# ML estimates for materials that may not exist

- FePt$_2$Y (space group P6$_3$/mmc): ML-r2SCAN absorptive part of the interband relative permittivity at 2 eV 20.5